Estimates, from a fitted model

Table. ML-estimated a lattice parameter [angstroms].
Al-Zn compound Al₀.₉₃Zn₀.₀₇ (Fm3̄m): 7.03
LaPSe (P4/nmm): 4.820
Ba₆O₁₈Re₃Yb₂ (R3̄m): 6.81
Sm-Tl-Cu compound SmTlCu (P6̄2m): 7.47
GdSiPd (F4̄3m): 6.57
CeGaFe2 (Fm-3m): 6.151
LaCu1.125Zn0.125P2 (I4/mmm): 4.481
lutetium iron nickel silicide (LuFe₁.₄₉Ni₀.₅₁Si₂) (I4/mmm): 3.888